* CaCeMg2 in P4/mmm, no. 123, (102)-oriented surface: ML-r²SCAN+rVV10 surface energy γ 0.9 J/m²
* amorphous La75Si16Zr9 oxide: ML-r²SCAN with HSE06's shift (remark: a learned potential made the glass; this method failed a lab check) estimated Tauc gap 5.3 eV
* monolayer WSSe (Se side down) on VTe2: ML-r²SCAN+rVV10 with HSE06 band edges (remark: this method failed a lab check) barrier height Φ_Bn 1.5 eV
* a-Zr24.9Al6.6Hf5.4La1.9O36.7N24.5: ML-r²SCAN+rVV10 (remark: a learned potential made the glass) ΔE_f -2.8 eV per atom
* TaNi3 in Pm-3m, no. 221, (110)-oriented surface: ML-r2SCAN meta-GGA work function 4.5 eV
* CuAlTeS in I212121, no. 24: ML-r2SCAN meta-GGA incompressibility 68 GPa
* Fe2CuGa in I4/mmm, no. 139, V(Ga)⁰ defect, Ga-rich limit: ML-r2SCAN meta-GGA E_f 2.1 eV
* Ru2PdGa3 in P4/mmm, no. 123: ML-r2SCAN meta-GGA formation energy -0.5 eV per atom
* ordered Hf0.5Zr0.5Ru in P4/mmm, no. 123: ML-r2SCAN meta-GGA formation energy -0.8 eV per atom
* CuS/GaAs(001) metal-semiconductor junction: ML-r²SCAN with HSE06 band edges (remark: this method failed a lab check) barrier height Φ_Bn 0.8 eV
* FeGeNH in R-3m, no. 166: ML-HSE06 hybrid DFT estimated bandgap energy 0.1 eV
* YHfFe3Os in P63mc, (10-10) surface: ML-r2SCAN meta-GGA work function 3.3 eV